Machine-learning estimates, not calculations

formula	space group	system	functional	result
cubic Sc2O3	-	B replacing a Sc atom next to substitutional Re on the Sc sublattice	estimated HSE06	charge-neutral pair binding energy 0.6 eV
wurtzite GaN	-	La on Ga's site next to a vacancy of Ga	ML-predicted HSE06	binding energy (attraction positive) for La_Ga(0) + v_Ga(-1) → La_Ga–v_Ga(-1) 1.12 eV
diamond cubic elemental silicon	Fd-3m	vanadium in an interstitial position complexed with Al at a substitutional site	ML-hybrid DFT (HSE06)	binding energy (positive if they attract) (Fermi level at the conduction band's bottom) 0.55 eV
zinc-blende GaAs	F-43m	As on Ga's site next to In on Ga's site	ML-HSE06	binding energy (positive if they attract) (Fermi level at mid-gap) 0.03 eV
bixbyite In2O3	Ia-3	H_i-Na_i pair	ML-estimated HSE06	binding energy (attraction positive) for H_i(+1) + Na_i(+1) → H_i–Na_i(+2) -0.21 eV
HfO2	Pca21	interstitial Na immediately neighbouring Sr substituting for Hf	ML-estimated HSE06	binding energy for Sr_Hf(-2) + Na_i(-1) → Sr_Hf–Na_i(-3) 0.28 eV
wurtzite ZnO	-	copper interstitial beside an oxygen vacancy	ML-predicted HSE06	defect-pair binding energy for v_O(+2) + Cu_i(+2) → v_O–Cu_i(+4) -1.53 eV
monoclinic ZrO2	-	nearest-neighbour configuration of substitutional Zr on the O site and an interstitial Cl atom	estimated HSE06	binding energy (positive if they attract) (Zr_O(+4) + Cl_i(+1) → Zr_O–Cl_i(+5)) 0.89 eV
zinc-blende InP	F-43m	nearest-neighbor pair of a La_In substitution and a Ca_In substitution	ML-HSE06	binding energy (positive if they attract) (between neutral defects) -0.04 eV
alpha-quartz SiO2	P3221	As on Si's site next to interstitial Li	ML-predicted HSE06	binding energy (attraction positive) for As_Si(0) + Li_i(+1) → As_Si–Li_i(+1) 0.31 eV
beta-Ga2O3	-	complex of As in place of one O atom and a Hf atom occupying a Ga site	ML-predicted HSE06	neutral-state association energy 1.75 eV
hexagonal La2O3	-	interstitial Cl beside Zn at a La site	ML-predicted HSE06	binding energy (positive if they attract) (Fermi level at the conduction band's bottom) 0.4 eV